- amorphous C93H7 at 2.440 g/cm³: ML-r²SCAN+rVV10 (remark: a learned potential made the glass) per-atom formation energy 0.54 eV atom⁻¹
- Ni2Cu5Sn6Sb2 [P-3m1]: ML-r²SCAN (remark: without LO-TO splitting) highest-frequency Γ mode without LO–TO splitting 217 cm^-1